Predictions of a model fitted to DFT for real and hypothetical materials

Calculations on La3RuBi [Pnma] with ML-r2SCAN+rVV10 yield a shear modulus of 20.4 GPa.
Calculations on CaY2Ga6As3Rh3 [P3m1] with ML-r²SCAN yield a shear modulus of 44.9 GPa.
Calculations on Y3Zr4Si3Ni3Rh [R3m] with ML-r²SCAN yield a shear modulus of 57 GPa.
Calculations on Ba2TeS [R-3m] with ML-r²SCAN yield a shear modulus of 21.1 GPa.
With ML-r²SCAN, we obtain for SrRuIrAs2 [C2/m] a shear modulus of 38.0 GPa.
With ML-r²SCAN, we obtain for Th2Rh2Sb [C2/c] a shear modulus of 33.5 GPa.
Calculations on Li3Au4Si2 [P-3m1] with ML-r²SCAN yield a shear modulus of 28.7 GPa.
Calculations on Tl2Al2Sb2O7 [P-3m1] with ML-r2SCAN+U yield a shear modulus of 19.6 GPa.
With ML-r2SCAN+rVV10, we obtain for PbTm2S4 [I-42d] a shear modulus of 36.6 GPa.
With ML-r²SCAN, we obtain for ScW4TaGe4 [P4/m] a shear modulus of 103 GPa.
Calculations on SrTa2Nb2O6 [P4/mmm] with ML-r2SCAN+U yield a shear modulus of 125 GPa.
With ML-r2SCAN+rVV10, we obtain for Ta2NbInAsSe3 [P4/mmm] a shear modulus of 36.9 GPa.